Estimated by a model fitted to DFT

estimated r2SCAN+rVV10 gives Rh(110)/ZrSi$_{2}$(001) a work of separation of 4.75 J m⁻². estimated r2SCAN+rVV10 predicts that ScSb(100)/Cu$_{3}$Al(001) has a work of separation of 1.79 J m⁻². estimated r2SCAN+rVV10 predicts that P63/mmc Ti2InN(0001) on Pm-3m PdCu3(100) has a work of separation of 4.76 J m⁻². estimated r2SCAN+rVV10 gives Mn$_{2}$Au(110)/PdTe(10$\bar{1}$0) a work of separation of 1.55 J m⁻². estimated r2SCAN+rVV10 predicts that CoGe(100)/CaO$_{2}$H$_{2}$(0001) (remark: this method failed a lab check: work of separation) has a work of separation of 0.41 J m⁻². estimated r2SCAN+rVV10 gives NdHg(110)/hexagonal GaN(10$\bar{1}$0) (remark: this method failed a lab check: work of separation) a work of separation of 2.4 J m⁻². estimated r2SCAN+rVV10 gives BiSe$_{2}$(100)/CuGaTe$_{2}$(110) a work of separation of 0.72 J m⁻². estimated r2SCAN+rVV10 predicts that P4/mbm Ta3B2(110) on Pnma CsPbBr3(010) (remark: this method failed a lab check: work of separation) has a work of separation of 1.76 J m⁻². estimated r2SCAN+rVV10 predicts that MgTiO$_{3}$(10$\bar{1}$4)/cubic ZrO$_{2}$(110) has a work of separation of 1.8 J m⁻². estimated r2SCAN+rVV10 gives YOF(0001)/NaBiO$_{3}$(0001) a work of separation of 0.26 J m⁻². estimated r2SCAN+rVV10 predicts that HfSi(110)/TlErS$_{2}$(0001) (remark: this method failed a lab check: work of separation) has a work of separation of 0.76 J m⁻². estimated r2SCAN+rVV10 gives Au(111)/Ni$_{2}$Ge(001) a work of separation of 2.78 J m⁻². estimated r2SCAN+rVV10 predicts that Mo$_{3}$Si(110)/AlB2-type YSi$_{2}$(10$\bar{1}$0) has a work of separation of 4.76 J m⁻². estimated r2SCAN+rVV10 gives BaO-terminated BaZrO$_{3}$(001) (cubic perovskite type) with a CuPd(110) overlayer (remark: this method failed a lab check: a work of adhesion's change between two substrates) a work of separation of 1.04 J m⁻². estimated r2SCAN+rVV10 predicts that Si$_{3}$Ge(112) [diamond structure (110)]/BaSiN$_{2}$(010) has a work of separation of 0.63 J m⁻². estimated r2SCAN+rVV10 predicts that Nb$_{3}$Si$_{2}$(100)/LaSeF(0001) (remark: this method failed a lab check: work of separation) has a work of separation of 1.35 J m⁻². estimated r2SCAN+rVV10 gives CuGaS$_{2}$(101)/HfSe$_{3}$(001) a work of separation of 0.28 J m⁻². estimated r2SCAN+rVV10 gives P4/mmm TiAl(001) on P-4m2 Si3Ge(112) [diamond structure (110)] (remark: this method failed a lab check: work of separation) a work of separation of 4.06 J m⁻². estimated r2SCAN+rVV10 predicts that Si-terminated Mo$_{5}$Si$_{3}$(110) (W5Si3 type) with an AgMg(110) overlayer (remark: this method has passed no lab check, and failed one on pairs that react) has a work of separation of 2.01 J m⁻². estimated r2SCAN+rVV10 gives Pm-3n Mo3Ga(111) on Pnnm Ti2Se(110) a work of separation of 4.15 J m⁻². estimated r2SCAN+rVV10 predicts that ZrS$_{2}$(0001)/MgPSe$_{3}$(0001) has a work of separation of 0.28 J m⁻². estimated r2SCAN+rVV10 gives Nb$_{4}$AlC$_{3}$(0001)/NaYS$_{2}$(10$\bar{1}$4) (remark: this method failed a lab check: work of separation) a work of separation of 1.4 J m⁻². estimated r2SCAN+rVV10 gives CsN$_{3}$(101)/AlInN$_{2}$(110) [wurtzite (10-10)] a work of separation of 0.82 J m⁻². estimated r2SCAN+rVV10 predicts that ZrNi$_{3}$(0001)/bcc W(110) has a work of separation of 4.63 J m⁻².